Machine-learning estimates, not calculations

At the estimated HSE06 level, interstitial Co next to interstitial Cr in silicon shows a binding energy in the neutral charge state of 0.58 eV.
At the ML-predicted r2SCAN level, Li migration by the vacancy mechanism in SiC (P63mc) (4H, on C's site, paired with a vacancy of C, charge +1) shows an energy barrier for diffusion (excluding formation) of 4.33 eV.
At the ML-HSE06 level, S at a site normally held by O immediately neighbouring a single As atom replacing Ga in β-Ga2O3 (C2/m) (remark: shallow levels aren't counted) shows a E(+4/+2) − E_VBM of 0.93 eV.
According to ML-predicted hybrid DFT (HSE06), the complex formed by interstitial vanadium and a N self-interstitial in wurtzite GaN (P6_3mc, hexagonal) has a pairing energy (N_{i}^{1+} + vanadium_{i}^{2+} → (N_{i}–vanadium_{i})^{3+}, energy released on pairing) of 0.6 eV.
At the ML-estimated HSE06 level, Cl on O's site next to interstitial Fe in α-Al2O3 (R-3c) shows a reaction energy gain for Cl_O(+1) + Fe_i(+2) → Cl_O–Fe_i(+3) of -0.62 eV.
According to ML-HSE06, Nb on Hf's site next to Nb on Hf's site in monoclinic HfO2 (remark: shallow levels aren't counted) has a ε(+2/+1) − E_V of 3.51 eV.